Surrogate-model predictions

* baddeleyite-type HfO2, Cr_i-As_Hf pair: estimated DFT-HSE06 (remark: shallow levels aren't counted) (3+/2+) thermodynamic transition level above the valence band edge 2.49 eV